Q: What does ML-r²SCAN give for Mg and Ac on each other's sites in MgAc4O7 (space group P-1) (charge: 0)?
A: The energy to exchange two nearby atoms is 1.78 eV.